PdSe₂ monolayer/Cu (111) interface
functional: ML-r2SCAN+rVV10
rigid work of separation: 1.87 J m⁻²

monolayer WSSe (S side down) on AuIn2(111)
functional: ML-r2SCAN+rVV10
rigid work of separation: 0.42 J m⁻²

monolayer ZrSe2 on Ir(100)
functional: ML-r2SCAN+rVV10
rigid work of separation: 1.80 J m⁻²

Bi₂Se₃ monolayer/Co (0001) interface
functional: ML-r2SCAN+rVV10
rigid work of separation: 1.94 J m⁻²

Bi₂Te₃ monolayer/WSi₂ (110) interface
functional: ML-r2SCAN+rVV10
rigid work of separation: 1.29 J m⁻²

SnS₂ monolayer/RhTe₂ interface
functional: ML-r2SCAN+rVV10
rigid work of separation: 0.26 J m⁻²

PtTe₂ monolayer/TiS₂ interface
functional: ML-r2SCAN+rVV10
rigid work of separation: 0.31 J m⁻²

GaS monolayer/Re (101̄0) interface
functional: ML-r2SCAN+rVV10
rigid work of separation: 1.67 J m⁻²

monolayer MoSi2N4 on Nb(110)
functional: ML-r2SCAN+rVV10
rigid work of separation: 0.49 J m⁻²

MoSSe monolayer (S side down)/TiN (100) interface
functional: ML-r2SCAN+rVV10
rigid work of separation: 0.82 J m⁻²

monolayer BiOI on 1T-TaSe2
functional: ML-r2SCAN+rVV10
rigid work of separation: 0.24 J m⁻²

BiOCl monolayer/ZrSiS interface
functional: ML-r2SCAN+rVV10
rigid work of separation: 0.23 J m⁻²

PdSe₂ monolayer/Rh (111) interface
functional: ML-r2SCAN+rVV10
rigid work of separation: 2.66 J m⁻²

SnS₂ monolayer/In (101) interface
functional: ML-r2SCAN+rVV10
rigid work of separation: 0.61 J m⁻²

monolayer MoS2 on IrO2(110)
functional: ML-r2SCAN+rVV10
rigid work of separation: 0.54 J m⁻²

ZrS₂ monolayer/PtTe interface
functional: ML-r2SCAN+rVV10
rigid work of separation: 0.29 J m⁻²

WSSe monolayer (Se side down)/NiSi₂ (111) interface
functional: ML-r2SCAN+rVV10
rigid work of separation: 0.36 J m⁻²

MoSi₂N₄ monolayer/Pd (100) interface
functional: ML-r2SCAN+rVV10
rigid work of separation: 0.70 J m⁻²

MoSe₂ monolayer/Pb (111) interface
functional: ML-r2SCAN+rVV10
rigid work of separation: 0.43 J m⁻²

ZrS₂ monolayer/NbC (100) interface
functional: ML-r2SCAN+rVV10
rigid work of separation: 1.06 J m⁻²

BiOI monolayer/TiS₂ interface
functional: ML-r2SCAN+rVV10
rigid work of separation: 0.23 J m⁻²

α-In₂Se₃ monolayer (tetrahedral In down)/Cu (111) interface
functional: ML-r2SCAN+rVV10
rigid work of separation: 0.70 J m⁻²

Sb₂Te₃ monolayer/Zn (101̄0) interface
functional: ML-r2SCAN+rVV10
rigid work of separation: 0.45 J m⁻²

MoS₂ monolayer/Cu (110) interface
functional: ML-r2SCAN+rVV10
rigid work of separation: 1.13 J m⁻²

PtS₂ monolayer/TaN (110) interface
functional: ML-r2SCAN+rVV10
rigid work of separation: 4.00 J m⁻²

SnSe monolayer/TiC (100) interface
functional: ML-r2SCAN+rVV10
rigid work of separation: 0.75 J m⁻²

monolayer phosphorene on Zr(10-10)
functional: ML-r2SCAN+rVV10
rigid work of separation: 5.96 J m⁻²

monolayer SnSe on Al(110)
functional: ML-r2SCAN+rVV10
rigid work of separation: 1.04 J m⁻²

GaSe monolayer/Fe (110) interface
functional: ML-r2SCAN+rVV10
rigid work of separation: 1.07 J m⁻²

Sb₂Te₃ monolayer/Ni (111) interface
functional: ML-r2SCAN+rVV10
rigid work of separation: 1.55 J m⁻²

WSi₂N₄ monolayer/NbN (100) interface
functional: ML-r2SCAN+rVV10
rigid work of separation: 0.57 J m⁻²